According to ML-r2SCAN meta-GGA, SrCuIn5 (I4/mmm) has a cohesive energy of the solid of 2.77 eV/atom.